# Neural-network predictions for real and hypothetical materials (not calculations)

Tl(0001)/SrO(001) (rock salt structure) interface
functional: ML-r2SCAN+rVV10 with HSE06 band edges
electron Schottky barrier: 2.30 eV

orthorhombic CsAuGeS4 (space group Cmce, No. 64), temp. 300 K
functional: ML-r2SCAN+rVV10
lattice thermal conductivity without isotope scattering: 0.93 W/(m·K)